Surrogate-model predictions

surrogate HSE06 predicts that Zr substituting for Ga directly beside substitutional Ge on the Ga site in zinc-blende GaP (remark: shallow levels aren't counted) has a E_C − ε(+1/0) of 0.47 eV. ML-HSE06 predicts that selenium replacing a sulfur atom beside a lithium atom occupying a molybdenum site in bulk 2H-MoS2 (remark: shallow levels aren't counted) has a distance of the 0/-1 level below the conduction band of 1.18 eV. ML-HSE06 gives an extra, interstitial manganese atom beside beryllium substituting for gallium in cubic GaAs (remark: shallow levels aren't counted) a CBM-referenced depth of ε(+1/0) of 0.66 eV. estimated HSE06 predicts that a nearest-neighbor pair of Pd substituting for C and N substituting for C in 4H-SiC (remark: shallow levels aren't counted) has a charge transition level (+3/+2) below the conduction band minimum of 3.14 eV.